Estimates for ideal, clean interfaces

Q: What does estimated r²SCAN+rVV10 give for a film of trigonal Ta2C(10-10) on hexagonal Co(10-11)?
A: The interfacial work of separation is 5.03 J m⁻².

Task: estimate the estimated r²SCAN+rVV10 result for a film of bcc W(110) on tetragonal CuAu(110).
Answer: interfacial work of separation 4.28 J m⁻²

Q: What does estimated r²SCAN+rVV10 give for a film of tetragonal ThOTe(001) on tetragonal Ba3TiS5(001)?
A: The interfacial work of separation is 0.59 J m⁻².

Q: What does estimated r²SCAN+rVV10 give for Cmcm MgTi2O5(001) on Cmc21 Si2N2O(100)?
A: The interfacial work of separation is 2.78 J m⁻².

Task: estimate the estimated r²SCAN+rVV10 result for a film of rhombohedral Ni3Se2(01-12) on orthorhombic LiB3O5(100) (remark: this method failed a lab check: work of separation).
Answer: interfacial work of separation 0.45 J m⁻²

Task: estimate the estimated r²SCAN+rVV10 result for a film of fcc Au(110) on tetragonal NbAs(001).
Answer: interfacial work of separation 3.41 J m⁻²

Q: What does estimated r²SCAN+rVV10 give for P-3m1 Sc2C(0001) on Pnma LaAsTe(001) (remark: this method failed a lab check: work of separation)?
A: The interfacial work of separation is 1.68 J m⁻².

Task: estimate the estimated r²SCAN+rVV10 result for R-3m B13C2(0001) on Pm-3m LaMg(110).
Answer: interfacial work of separation 3.26 J m⁻²

Q: What does estimated r²SCAN+rVV10 give for a film of bcc Li(100) on tetragonal K2UO4(001) (remark: this method failed a lab check: work of separation)?
A: The interfacial work of separation is 0.59 J m⁻².

Q: What does estimated r²SCAN+rVV10 give for Pm-3m Ni3Si(111) on Pm-3m TmIn3(111)?
A: The interfacial work of separation is 2.79 J m⁻².

Task: estimate the estimated r²SCAN+rVV10 result for a film of rhombohedral CaGa2As2(10-14) on α-Li3N(11-20).
Answer: interfacial work of separation 1.43 J m⁻²

Task: estimate the estimated r²SCAN+rVV10 result for a Sc(0001)/Ti2N(101) stack (remark: this method has passed no lab check, and failed one on pairs that react).
Answer: interfacial work of separation 3.04 J m⁻²